monoclinic FeC$_2$O$_4$(101) in #14 (from the bulk band edges) was studied in ML-HSE06, where its ionisation energy equals 6.80 eV.
Within ML-r2SCAN, orthorhombic Zr$_2$Sr$_3$O$_7$(100) in #61 (from the bulk band edges) is found to have an ionisation energy of 5.17 eV.
Within ML-r2SCAN, monoclinic RbC$_3$O$_3$(100) in #12 (from the bulk band edges) is found to have an ionisation energy of 4.59 eV.
monoclinic Ag$_8$B$_8$TeSe$_8$S$_7$(010) in #9 (from the bulk band edges) was studied in ML-HSE06, where its ionisation energy equals 5.80 eV.
Within ML-r2SCAN, cubic ZrPbO$_3$(110) in #221 (from the bulk band edges) is found to have an ionisation energy of 5.87 eV.
Within ML-HSE06, orthorhombic Zr$_2$CaO$_2$N$_2$(121) in #62 (from the bulk band edges) is found to have an ionisation energy of 5.12 eV.
rhombohedral Nb$_2$Ra$_3$O$_8$(10-11) in #166 (from the bulk band edges) was studied in ML-r2SCAN, where its ionisation energy equals 4.88 eV.
Within ML-HSE06, rhombohedral MnGeO$_3$(01-12) in #148 (from the bulk band edges) is found to have an ionisation energy of 6.37 eV.
monoclinic Si$_4$H$_{14}$CdCl$_4$N$_2$(001) in #14 (from the bulk band edges) was studied in ML-r2SCAN+rVV10, where its ionisation energy equals 7.15 eV.
Within ML-HSE06, orthorhombic TlIO$_2$F$_2$(010) in #63 (from the bulk band edges) is found to have an ionisation energy of 7.19 eV.
Within ML-HSE06, triclinic Te$_{20}$O$_{41}$(001) in #1 (from the bulk band edges) is found to have an ionisation energy of 6.66 eV.
monoclinic Co$_2$SrS$_4$(010) in #11 (from the bulk band edges) was studied in ML-HSE06, where its ionisation energy equals 5.55 eV.
Within ML-r2SCAN, the (11-1) surface of BaP2 in P21/c (from the bulk band edges) is found to have an ionisation energy of 3.34 eV.
monoclinic Sn$_2$P$_2$Te$_6$(010) in #14 (from the bulk band edges) was studied in ML-HSE06, where its ionisation energy equals 5.11 eV.
The (001) surface of Be2GeS4 in P-42m (from the bulk band edges) was studied in ML-HSE06, where its ionisation energy equals 6.30 eV.
Within ML-HSE06, orthorhombic NiOHF(101) in #62 (from the bulk band edges) is found to have an ionisation energy of 6.80 eV.